{"formula": "CsCrCl₃", "sg": "C2/c", "xc": "ML-r²SCAN+U+rVV10", "Debye temperature ΘD based on the mean phonon frequency ⟨ω⟩ [K]": 273}